# Surrogate-model predictions for materials that may not exist (not calculations)

[ML-r2SCAN] NiGaCr4S8 [F-43m], at 300 K: monoisotopic lattice thermal conductivity = 15.1 W/m-K
[ML-r2SCAN] HfZr3CN3 [Pm-3m]: plasma frequency ω_p = 7.26 eV
[ML-r2SCAN] orthorhombic BaAl2O4 (barium aluminate) [Pnma], neutral oxygen monovacancy, O-rich: formation energy E_f = 6.53 eV
[ML-r2SCAN+rVV10] CsYP2Se6 [P312], (0001) surface: ionization potential = 4.16 eV
[ML-PBEsol] tetragonal Al3Ti2(112) surface [I4/mmm]: work function φ = 4.17 eV
[ML-r2SCAN+rVV10] amorphous aluminum tantalum silicon oxide (Ta/(Al+Ta+Si) = 0.08, Si/(Al+Ta+Si) = 0.06) (remark: a learned potential made the glass): Young modulus = 151 GPa
[ML-r2SCAN] tetragonal Ta10Pd [I4/mmm]: formation energy from the elements = -0.06 eV/atom
[ML-r2SCAN+rVV10] TaSi2(11−21)–RuAl(110) interface (remark: this method failed a lab check): work of separation (WoS) = 4.20 J/m²
[ML-r2SCAN] trigonal TiAl2C2 [P-3m1]: formation energy from the elements = -0.40 eV/atom
[ML-r2SCAN+rVV10 with HSE06 band edges] Fm-3m Al(111)/I-42m Cu2CdGeTe4(110) (remark: this method failed a lab check): n-type Schottky barrier = 0.19 eV
[ML-r2SCAN] stack with a mixed oxide of polonium (50%) and thallium (50%) between amorphous SiO2 and amorphous HfO2 (remark: a learned potential made the glass; this method failed a lab check; the HfO2 is largely crystalline): V_t shift = -1.038 V
[ML-HSE06 with spin–orbit coupling] Zn0.125Cd0.1875Mg0.6875S/Ga0.625Al0.375Sb heterostructure grown on Al0.875Ga0.125Sb(001) (remark: this method failed a lab check): electron barrier from Zn0.125Cd0.1875Mg0.6875S into Al0.375Ga0.625Sb = 0.36 eV
[ML-r2SCAN+rVV10] Sb(01-12)–1L-WSSe (Se side down) interface: energy per unit area to separate the interface into unrelaxed slabs = 0.35 J/m²
[ML-r2SCAN+rVV10] Mg6Ga3Cu5SiS15 [Imma], (101) surface, from the bulk band edges: ionization potential = 5.02 eV
[ML-r2SCAN+rVV10] monoclinic LiGeTe2(210) surface [P2/c]: surface energy γ = 0.36 J/m²
[ML-r2SCAN] triclinic Re4Al11 [P-1]: bulk modulus K = 162 GPa